Machine-learning estimates for materials that may not exist (not calculations):

Task: estimate the ML-r2SCAN+rVV10 result for RbN3 (112) covered by tetragonal BaTiO3 (100).
Answer: interface dipole barrier 1.89 eV

Task: estimate the ML-r2SCAN+rVV10 result for HgF2 (110) covered by CoCr2O4 (100), lattice match 2.
Answer: interface dipole barrier 0.08 eV

Q: What does ML-r2SCAN+rVV10 give for InGaAs2 (100) [zincblende (110)] covered by CaZrO3 (100)?
A: The interface dipole barrier is -1.09 eV.

Task: estimate the ML-r2SCAN+rVV10 result for Bi2Te2S (0001) covered by RbBr (110).
Answer: interface dipole barrier -0.28 eV

Task: estimate the ML-r2SCAN+rVV10 result for MgGeP2 (001) covered by CoPt (101).
Answer: interface dipole barrier -0.02 eV

Q: What does ML-r2SCAN+rVV10 give for P42/nmc ZrO2(101) on P63/mmc MoSe2(0001)?
A: The interface dipole barrier is 0.19 eV.

Q: What does ML-r2SCAN+rVV10 give for Pm-3m BaMoO3(100) on P21/c SrBiO3(010)?
A: The interface dipole barrier is -0.93 eV.

Q: What does ML-r2SCAN+rVV10 give for Lu2SiO5 (11-1) covered by Nb5Si3 (110)?
A: The interface dipole barrier is 1.36 eV.